Estimated by a model fitted to DFT

estimated HSE gives a substitutional S impurity neighboring a Na interstitial defect (S_Si–Na_i) in Si a binding energy E_b for neutral pair from neutral constituents (positive if bound) of 0.78 eV.
estimated HSE gives Al replacing Si neighboring F replacing C (Al_Si–F_C) in 4H-SiC [P6_3mc, hexagonal] a binding energy E_b for E_F at midgap (positive if bound) of 1.39 eV.
ML-estimated HSE gives B on C's site next to Bi on C's site in C [Fd-3m] a binding energy E_b for neutral pair from neutral constituents (positive if bound) of 4.99 eV.
estimated HSE gives interstitial Cu next to interstitial O in alpha-quartz SiO2 [P3221] a binding energy E_b for (Cu_i-O_i)^{3-} formed from Cu_i^{1-} + O_i^{2-} (positive if bound) of -0.59 eV.
ML-estimated HSE predicts that Ca replacing Al neighboring a Li interstitial defect (Ca_Al–Li_i) in AlN has a binding energy E_b for (Ca_Al-Li_i)^{1+} formed from Ca_Al^{0} + Li_i^{1+} (positive if bound) of 0.46 eV.
surrogate HSE predicts that N replacing O neighboring a K interstitial defect (N_O–K_i) in rutile GeO2 [P4_2/mnm, tetragonal] has a binding energy E_b for (N_O-K_i)^{0} formed from N_O^{1-} + K_i^{1+} (positive if bound) of 0.64 eV.
ML-HSE gives Cl on Se's site next to Ge on Zn's site in zinc-blende ZnSe [F-43m] a binding energy E_b for (Cl_Se-Ge_Zn)^{1+} formed from Cl_Se^{1+} + Ge_Zn^{0} (positive if bound) of 0.67 eV.
surrogate HSE gives C replacing F neighboring a native F interstitial (C_F–F_i) in α-CaF2 a binding energy E_b for (C_F-F_i)^{1+} formed from C_F^{2+} + F_i^{1-} (positive if bound) of 3.16 eV.
ML-predicted HSE gives As replacing N neighboring K replacing Ga (As_N–K_Ga) in GaN a binding energy E_b for (As_N-K_Ga)^{1-} formed from As_N^{0} + K_Ga^{1-} (positive if bound) of 0.63 eV.
ML-predicted HSE gives Ti on In's site next to interstitial C in bixbyite In2O3 [Ia-3] a binding energy E_b for (Ti_In-C_i)^{1+} formed from Ti_In^{1+} + C_i^{0} (positive if bound) of 0.64 eV.
estimated HSE predicts that the complex formed by Zn on the B site and a H interstitial in boron nitride (BN) [F-43m] has a binding energy E_b for neutral pair from neutral constituents (positive if bound) of 4.93 eV.
surrogate HSE gives a substitutional Zn impurity neighboring a substitutional Zn impurity (Zn_Ge–Zn_Ge) in Ge a binding energy E_b for (Zn_Ge-Zn_Ge)^{4-} formed from Zn_Ge^{2-} + Zn_Ge^{2-} (positive if bound) of -1.45 eV.
surrogate HSE gives a F interstitial defect neighboring a N interstitial defect (F_i–N_i) in monoclinic HfO2 [P2_1/c, monoclinic] a binding energy E_b for (F_i-N_i)^{4-} formed from F_i^{1-} + N_i^{3-} (positive if bound) of -0.1 eV.
ML-predicted HSE predicts that Fe replacing Hf neighboring Re replacing Si (Fe_Hf–Re_Si) in hafnon (HfSiO4) has a binding energy E_b for (Fe_Hf-Re_Si)^{4-} formed from Fe_Hf^{2-} + Re_Si^{2-} (positive if bound) of -0.49 eV.
ML-predicted HSE predicts that Cl replacing O neighboring Ta replacing Al (Cl_O–Ta_Al) in alpha-Al2O3 has a binding energy E_b for (Cl_O-Ta_Al)^{1+} formed from Cl_O^{1+} + Ta_Al^{0} (positive if bound) of 0.5 eV.
ML-HSE predicts that F replacing O neighboring Te replacing O (F_O–Te_O) in rutile SnO2 [P4_2/mnm, tetragonal] has a binding energy E_b for E_F at the VBM (positive if bound) of -1.19 eV.
ML-HSE predicts that Ca replacing Ga neighboring W replacing Ga (Ca_Ga–W_Ga) in β-Ga2O3 [C2/m, monoclinic] has a binding energy E_b for (Ca_Ga-W_Ga)^{2+} formed from Ca_Ga^{1-} + W_Ga^{3+} (positive if bound) of 1.33 eV.
surrogate HSE gives Mn replacing Zr neighboring a F interstitial defect (Mn_Zr–F_i) in monoclinic ZrO2 [P2_1/c, monoclinic] a binding energy E_b for neutral pair from neutral constituents (positive if bound) of 0.61 eV.
surrogate HSE gives Mo replacing Ga neighboring the P vacancy (Mo_Ga–V_P) in GaP a binding energy E_b for (Mo_Ga-V_P)^{0} formed from Mo_Ga^{1+} + V_P^{1-} (positive if bound) of 1.67 eV.
surrogate HSE predicts that Fe replacing Ga neighboring Li replacing Ga (Fe_Ga–Li_Ga) in monoclinic InGaZnO4 [P2/m, monoclinic] (alloy with ordered site occupancy) has a binding energy E_b for neutral pair from neutral constituents (positive if bound) of 0.45 eV.
ML-predicted HSE gives Fe replacing Hf neighboring Mg replacing Hf (Fe_Hf–Mg_Hf) in monoclinic HfZrO4 [Pc, monoclinic] (alloy with ordered site occupancy) a binding energy E_b for (Fe_Hf-Mg_Hf)^{0} formed from Fe_Hf^{0} + Mg_Hf^{0} (positive if bound) of 0.78 eV.
ML-HSE predicts that H replacing Si neighboring P replacing Ge (H_Si–P_Ge) in zinc blende SiGe (alloy with ordered site occupancy) has a binding energy E_b for E_F at the CBM (positive if bound) of 1.18 eV.
surrogate HSE gives Nb replacing Ti neighboring Zn replacing Ti (Nb_Ti–Zn_Ti) in rutile TiO2 [P4_2/mnm, tetragonal] a binding energy E_b for (Nb_Ti-Zn_Ti)^{1+} formed from Nb_Ti^{1+} + Zn_Ti^{0} (positive if bound) of 0.17 eV.
estimated HSE gives Mo replacing B neighboring Si replacing As (Mo_B–Si_As) in cubic BAs [F-43m, cubic] a binding energy E_b for (Mo_B-Si_As)^{2+} formed from Mo_B^{3+} + Si_As^{1-} (positive if bound) of 1.78 eV.
surrogate HSE gives Fe replacing Si neighboring Ti replacing Si (Fe_Si–Ti_Si) in β-Si3N4 a binding energy E_b for (Fe_Si-Ti_Si)^{0} formed from Fe_Si^{0} + Ti_Si^{0} (positive if bound) of 0.23 eV.
ML-predicted HSE gives Cl replacing As neighboring Zn replacing Ga (Cl_As–Zn_Ga) in GaAs a binding energy E_b for (Cl_As-Zn_Ga)^{1+} formed from Cl_As^{2+} + Zn_Ga^{1-} (positive if bound) of 1.01 eV.
surrogate HSE predicts that Lu replacing Zr neighboring a Co interstitial defect (Lu_Zr–Co_i) in zircon-type ZrSiO4 has a binding energy E_b for (Lu_Zr-Co_i)^{1+} formed from Lu_Zr^{1-} + Co_i^{2+} (positive if bound) of 0.97 eV.
estimated HSE gives Sc on W's site next to interstitial Fe in 2H-WSe2 [P63/mmc] a binding energy E_b for (Sc_W-Fe_i)^{1-} formed from Sc_W^{2-} + Fe_i^{1+} (positive if bound) of 1.17 eV.
surrogate HSE predicts that Ag replacing Cd neighboring Ta replacing Cd (Ag_Cd–Ta_Cd) in CdTe has a binding energy E_b for E_F at the VBM (positive if bound) of 0.14 eV.
estimated HSE predicts that Ge on Zn's site next to interstitial H in wurtzite ZnO [P63mc] has a binding energy E_b for E_F at the VBM (positive if bound) of -0.97 eV.